* Li2ZrIn7Cu2Ir4 in I4/mmm: ML-r²SCAN estimated band-gap energy 0.00 eV
* La5NiPb3 in P6_3/mcm: ML-r²SCAN estimated band-gap energy 0.00 eV
* YSc2H3Se6 in Pmn2_1: ML-r²SCANh estimated band-gap energy 2.26 eV
* Sr3Si3As3H5Ir2 in C2/m: ML-r²SCAN estimated band-gap energy 0.66 eV